Approximate values: calculated results with some random noise added.

The approximate r2SCAN with HSE06 band edges value of the hole Schottky barrier for a largely disordered PbRu gate electrode on a-ZrO2, with 4.5 O/nm² at the interface (remark: a learned potential made the glass; doubtful) is 3.1 eV.
In approximate r²SCAN, the Eb (solute–vacancy, positive = attractive) associated with migration of the Ru_Rh–V_Rh pair in fcc rhodium is -0.01 eV.
The approximate HSE06 value of the E_bind (Fermi level in the middle of the gap, positive = bound) for the S–H complex (S_Ge–H_i) in diamond-cubic germanium is about 1.7 eV.
In approximate r²SCAN, the energy barrier for three-dimensional migration associated with Ge_i migration in wurtzite beryllium oxide (4+ charge state) (remark: In r2SCAN another form that isn't compact lies up to 0.2 eV below the one that the barrier counts from) is 3.3 eV.
Property: migration barrier in the (0 0 1) plane; system: In_i migration in hexagonal lanthanum oxide (3+ charge state) (remark: The lowest form's or the saddle's largest moves, in the smaller cell and then in HSE06, add up to over 0.8 Å, so HSE06's value is less sure); approximate HSE06 value: 1.1 eV.
What does approximate HSE06 give for the charge-state transition level (-1/-2) under the CBM of the Ga–Ga complex (Ga_Ge–Ga_Ge) in rutile germanium dioxide? about 3.25 eV.
Approximate HSE06+SOC predicts the CBO (ZnS0.4375Te0.5625 relative to MgSe) for a MgSe/ZnS0.4375Te0.5625 heterostructure, (001) orientation, at the in-plane lattice constant of InP to be about 0.0 eV.
Question: For the F–S complex (F_O–S_O) in alpha-quartz silica (P3_221) (remark: the host may rearrange around F_O(0)), what is the E_bind (neutral pair from neutral constituents, positive = bound) in approximate HSE06? Answer: 0.62 eV.
Result for lead occupying Ge or Si lattice sites at the interface of Si0.5Ge0.5 on (110)-oriented silicon (impurity sheet density 1.19×10¹⁴ cm⁻²) (remark: the alloy is an ordered stand-in), approximate r²SCAN level, band line-up shift (Si0.5Ge0.5 minus Si): -0.01 eV.
For the B–Ga complex (B_Al–Ga_Al) in wurtzite aluminum nitride (P6_3mc), the E_bind (B_Al• + Ga_Al× ⇌ (B_Al-Ga_Al)•, positive = bound) expected from approximate PBE0 is 0.45 eV.
